Within ML-r²SCAN+U, CaAl<sub>2</sub>O<sub>4</sub> in I4<sub>1</sub>/amd, #141 is found to have a predicted band gap of 5.29 eV.

CaSi<sub>2</sub>NiO<sub>6</sub> in I-4m2, #119 was studied in ML-DFT-r2SCAN, where its predicted band gap equals 2.62 eV.